Rough figures, taken from calculations and perturbed at random

Compound & System & Method & Transition level above valence band (-1/-2) [eV] \\
\hline
diamond (carbon) & Al_C-B_C associate & approximate HSE06 & 4.09 \\